Neural-network predictions for materials that may not exist.

Calculations on HgSrZnP₂ (space group Cmc2₁) (at 300 K) with ML-r2SCAN+rVV10 yield a lattice thermal conductivity without isotope scattering of 1.47 W/mK.